Surrogate-model predictions

## P-62m Pd2Ge(10-10) grown on Pm-3m Ca3BiN(110)
estimated r²SCAN+rVV10 results
remark: this method failed a lab check: work of separation
ideal work of separation: 1.63 J/m2